Within an ML model of a dielectric-dependent hybrid with spin–orbit coupling, the Ca0.5Pb0.5Hf0.25Sn0.75O3/KTaO3 heterojunction, pseudomorphic on PrScO3(001) (remark: this method failed a lab check) is found to have a valence band offset Ev(Ca0.5Pb0.5Hf0.25Sn0.75O3) − Ev(KTaO3) of 0.7 eV.
Within ML-r²SCAN+rVV10, non-crystalline Zr–Bi–Nb–Ta–O (20.7 at.% Zr, 8.5 at.% Bi, 2.4 at.% Nb, 2.4 at.% Ta and 66 at.% O) (remark: a learned potential made the glass) is found to have a ρ of 6.5 g/cm^3.
Within ML-r²SCAN+rVV10 with HSE06 band edges, the W(110)–ilmenite-structured MgTiO3(10−14) interface is found to have a barrier height ΦBn of 0.9 eV.
AlSb2Y5 (space group #55) was studied in ML-r²SCAN+rVV10, where its estimated bandgap equals 0.0 eV.
Within an ML model of a learned potential, amorphous Mg91Y9 oxynitride with 14% N is found to have a ρ of 3.1 g/cm^3.
Within ML-r²SCAN+rVV10 with HSE06 band edges, Fm-3m Pt(110) on F-43m ScAuSn(110) (remark: this method failed a lab check) is found to have a barrier height ΦBn of 0.3 eV.
Within ML-r2SCAN, MoNi3 on diamond(110) is found to have an interfacial energy per unit area (γ_int) of 3.8 J m⁻².
Within ML-r²SCAN+rVV10 with HSE06 band edges, C replacing As in AgAs2LiMg2 (space group #122) (remark: further charges may be stable) is found to have a (0/−1) acceptor level above the valence band of 0.0 eV.